- a-SiO2/(Tc,Sr)Ox/a-HfO2 (Tc:Sr = 50:50 in the interlayer): ML-DFT-r2SCAN (remark: a learned potential made the glass; this method failed a lab check; the HfO2 is largely crystalline) shift in threshold voltage -0.704 V
- a-Y0.51Si0.49OxNy (N/(N+O) = 0.37): an ML model of a learned potential density ρ 4.18 g/cc
- KBaV3HCO5 (space group P2_1/c): ML-DFT-HSE06 estimated Eg 2.29 eV
- 1L GeSe contacted by Au(111): ML-r²SCAN+rVV10 unrelaxed work of adhesion 0.89 J m-2
- tetragonal Sn(100)/cubic Ni3Si(111): ML-r²SCAN+rVV10 (remark: this method failed a lab check) W_sep 2.36 J m-2
- Rb2LaScTe4 (rubidium lanthanum scandium telluride) (space group P-3m1): ML-r²SCAN+rVV10 effective mass of a hole (m*h) 0.65 m₀
- a-WO3-MgO-In2O3 (27.3 mol% MgO and 13.6 mol% In2O3, balance WO3): ML-r²SCAN+rVV10 (remark: a learned potential made the glass) Young's modulus E 59 GPa
- Cs2Sc3In2Se2S6 (space group P1): ML-DFT-r2SCAN compression modulus 25.6 GPa
- tetragonal ZnIn2Se4(100)/tetragonal CaMoO4(001) heterojunction: ML-r²SCAN+rVV10 with HSE06 band edges valence band discontinuity ΔEv (positive if higher in the film) 2.05 eV
- GdMnB4 (space group Pbam), (100) surface: ML-RPBE RPBE ΔE_ads(*Cl) -2.24 eV
- HoLu3S6 (space group P21/m): ML-DFT-r2SCAN electron effective mass m* 0.66 m₀
- Rh2SnTe (rhodium tin telluride) (space group P2_1): ML-DFT-r2SCAN (remark: without LO-TO splitting) highest Γ-point phonon frequency 219 cm^-1
- Ba6BiP2I3 (space group C2/m): ML-r²SCAN+rVV10 and PBEsol high-frequency dielectric constant 6.54
- fcc gold, isolated La solute atom: ML-DFT-r2SCAN heat of solution with respect to the pure elemental solute -2.16 eV
- KTaO3/LaIn0.25Lu0.75O3 on SrHf0.75Ti0.25O3(001): an ML model of a dielectric-dependent hybrid + SOC (remark: this method failed a lab check) valence band discontinuity ΔEv (positive if higher in the first layer) -0.37 eV
- intermetallic Co2Sn3 (space group P6_3/mmc): ML-DFT-PBEsol ΔHf -0.05 eV atom⁻¹